Machine-learning estimates, not calculations

Task: estimate the surrogate r2SCAN+rVV10 result for hexagonal InGaO₃(0001) with a trigonal La₂O₃(0001) overlayer.
Answer: separation work 1.2 J/m²

Q: What does surrogate r2SCAN+rVV10 give for hexagonal WSe₂(0001) with a hexagonal V₂AlC(10-10) overlayer (remark: this method failed a lab check: work of separation)?
A: The separation work is 0.5 J/m².

Task: estimate the surrogate r2SCAN+rVV10 result for tetragonal K₂PdCl₄(001) with a rhombohedral Al₂O₃(01-12) overlayer.
Answer: separation work 0.39 J/m²

Q: What does surrogate r2SCAN+rVV10 give for zinc-blende ZnTe(110) with a hexagonal YB₂(10-11) overlayer (remark: this method failed a lab check: work of separation)?
A: The separation work is 1.29 J/m².